Estimated by a model fitted to DFT

Compound & Symmetry & System & Method & Remark & Result \\
\hline
alpha-Al2O3 & R-3c & Si on Al's site next to interstitial Na & surrogate HSE06 & shallow levels aren't counted & (-2/0) CTL above the VBM 7.3 eV \\
wurtzite GaN & P63mc & Si on Ga's site next to a vacancy of N & ML-HSE06 & shallow levels aren't counted & (0/+1) CTL above the VBM 2.63 eV \\